Estimated by a model fitted to DFT

Formula & Method & Remark & Work of separation [J/m²] \\
\hline
P-62m Pt2Ge(10-10) on P63/m Nb3Se4(10-10) & surrogate r2SCAN+rVV10 & - & 1.7 \\
YCu5(10-10) (P6/mmm) deposited on BeO(10-10) (P63mc) & surrogate r2SCAN+rVV10 & this method failed a lab check: work of separation & 1.19 \\
Zr(0001) on LaOBr(001) (matlockite structure) & surrogate r2SCAN+rVV10 & this method failed a lab check: a work of adhesion's change between two substrates & 0.8 \\
R-3m Ba3P2O8(0001) on R-3 CaPdF6(01-12) & surrogate r2SCAN+rVV10 & - & 0.39 \\
P-3m1 Tm2O2S(0001) on Pbca ZnSb(001) & surrogate r2SCAN+rVV10 & - & 0.85 \\
V(110) on MoN(0001) (δ-MoN structure) & surrogate r2SCAN+rVV10 & this method has passed no lab check, and failed one on pairs that react & 6.24 \\
NbRu(101) (P4/mmm) deposited on TiO2(100) (P42/mnm) & surrogate r2SCAN+rVV10 & this method failed a lab check: work of separation & 2.78 \\
Nb2Se3(10-1) (P21/m) deposited on BaAu2O4(110) (I41/a) & surrogate r2SCAN+rVV10 & this method failed a lab check: work of separation & 0.9 \\
In6WO12(0001) (R-3) deposited on TlBiTe2(01-12) (R-3m) & surrogate r2SCAN+rVV10 & - & 0.58 \\
Pbam Ti9Se2(010) on Fm-3m Rb2O(100) & surrogate r2SCAN+rVV10 & this method failed a lab check: work of separation & 0.4 \\
Sr2ZnN2(110) (I4/mmm) deposited on AlInN2(110) (Pmc21) [wurtzite (10-10)] & surrogate r2SCAN+rVV10 & - & 1.35 \\
Bi2Al4O9(010) (Pbam) deposited on GeO2(10-10) (P3121) & surrogate r2SCAN+rVV10 & - & 0.94 \\
TiTe2(0001) (P-3m1) deposited on Ti3AlC(111) (Pm-3m) & surrogate r2SCAN+rVV10 & - & 1.76 \\
P63/mmc Mo2GaC(0001) on Pm-3m NbO(110) & surrogate r2SCAN+rVV10 & - & 2.63 \\
CdTe(100) (F-43m) deposited on NaBr(100) (Fm-3m) & surrogate r2SCAN+rVV10 & - & 0.21 \\
TiRe(111) (Pm-3m) deposited on Sm2O2Se(01-11) (P-3m1) & surrogate r2SCAN+rVV10 & this method failed a lab check: work of separation & 2.13 \\
ScPt3(111) (Pm-3m) deposited on Os(0001) (P63/mmc) & surrogate r2SCAN+rVV10 & - & 5.09 \\
P6/mmm ZrB2(10-11) on Pm-3m TiIr3(110) & surrogate r2SCAN+rVV10 & - & 4.78 \\
R3c Ag3AsS3(11-20) on F-43m InP(100) & surrogate r2SCAN+rVV10 & - & 1.19 \\
LaOF(101) (P4/nmm) deposited on BaMg2Sb2(0001) (P-3m1) & surrogate r2SCAN+rVV10 & - & 0.97 \\
TiSe2(0001) (P-3m1) deposited on TlSbTe2(11-20) (R-3m) & surrogate r2SCAN+rVV10 & this method failed a lab check: work of separation & 0.35 \\
Ir2Si(100) (Pnma) deposited on Cr(110) (Im-3m) & surrogate r2SCAN+rVV10 & - & 4.75 \\
KMgF3(110)/CoAl(110) interface & surrogate r2SCAN+rVV10 & this method failed a lab check: a work of adhesion's change between two substrates & 0.55 \\
P63/mmc Hf(0001) on Fm-3m Pt(100) & surrogate r2SCAN+rVV10 & - & 6.93 \\
Cu2SnTe3(010) (Imm2) deposited on Co(10-11) (P63/mmc) & surrogate r2SCAN+rVV10 & - & 1.76 \\
TaN(11-20) (P-6m2) deposited on YScO3(001) (Pnma) & surrogate r2SCAN+rVV10 & this method failed a lab check: work of separation & 1.94 \\
P-4m2 InGaAs2(100) [zincblende (110)] on Fd-3m CoCr2O4(110) & surrogate r2SCAN+rVV10 & - & 1.34 \\
Pd4Se(110) (P-421c) deposited on SrMg2Bi2(10-11) (P-3m1) & surrogate r2SCAN+rVV10 & this method failed a lab check: work of separation & 2.11 \\
Ni3Si(100) (Pm-3m) deposited on RbHoO2(0001) (R-3m) & surrogate r2SCAN+rVV10 & this method failed a lab check: work of separation & 0.48 \\
R-3m SnSb2Te4(0001) on R-3m AgScO2(0001) & surrogate r2SCAN+rVV10 & - & 1.04 \\
Co2B(110) (I4/mcm) deposited on Sn(101) (I41/amd) & surrogate r2SCAN+rVV10 & - & 3.31 \\
Cmcm ZrSi2(010) on Fm-3m CaF2(110) & surrogate r2SCAN+rVV10 & this method failed a lab check: work of separation & 1.34 \\